Estimated by a model fitted to DFT

ML-predicted HSE06 hybrid DFT predicts that the Zn–Cu complex (Zn_{C}–Cu_{i}) in 4H-carborundum (remark: shallow levels aren't counted) has an ε(+1/0) − Ev of 0.77 eV.
ML-HSE06 hybrid DFT predicts that As on Hf's site next to Li on Zr's site in HfZrO4 (Pc) (an ordered alloy) (remark: shallow levels aren't counted) has an ε(+1/0) − Ev of 0.98 eV.
ML-predicted HSE06 hybrid DFT gives the Se–Be complex (Se_{N}–Be_{i}) in sinoite (disilicon dinitride oxide) (remark: shallow levels aren't counted) an ε(+3/+1) − Ev of 2.69 eV.
ML-HSE06 hybrid DFT predicts that Ag on Al's site next to Y on Al's site in alpha-Al2O3 (R-3c) (remark: shallow levels aren't counted) has an ε(-1/-2) − Ev of 2.33 eV.
ML-estimated HSE06 hybrid DFT predicts that the Ag–P complex (Ag_{Si}–P_{Si}) in α-quartz silicon(IV) oxide (P3221) (remark: shallow levels aren't counted) has an ε(0/-1) − Ev of 2.48 eV.
estimated HSE06 hybrid DFT predicts that the Cl–Fe complex (Cl_{O}–Fe_{i}) in beta-gallium sesquioxide (C2/m) (remark: shallow levels aren't counted) has an ε(+3/+2) − Ev of 1.71 eV.
ML-estimated HSE06 hybrid DFT gives the Sc–Zr complex (Sc_{Zn}–Zr_{Zn}) in zincblende zinc monosulfide (remark: shallow levels aren't counted) an ε(+3/+1) − Ev of 1.8 eV.
ML-predicted HSE06 hybrid DFT predicts that Cl on As's site next to interstitial Cu in zinc-blende GaAs (F-43m) (remark: shallow levels aren't counted) has an ε(+3/+1) − Ev of 0.44 eV.
estimated HSE06 hybrid DFT predicts that the Te–Cr complex (Te_{Si}–Cr_{i}) in Si (elemental silicon) (remark: shallow levels aren't counted) has an ε(+2/+1) − Ev of 0.47 eV.
ML-HSE06 hybrid DFT gives the Y–Cr complex (Y_{Hf}–Cr_{i}) in monoclinic hafnium(IV) oxide (remark: shallow levels aren't counted) an ε(+3/+2) − Ev of 1.31 eV.
ML-HSE06 hybrid DFT gives the K–vacancy complex (K_{Sc}–v_{O}) in cubic scandium sesquioxide (Ia-3) (remark: shallow levels aren't counted) an ε(-1/-2) − Ev of 5.14 eV.
estimated HSE06 hybrid DFT gives the P–vacancy complex (P_{Ga}–v_{Zn}) in InGaZnO4 (indium gallium zinc oxide) (P2/m) (ordered alloy) (remark: shallow levels aren't counted) an ε(+2/+1) − Ev of 0.51 eV.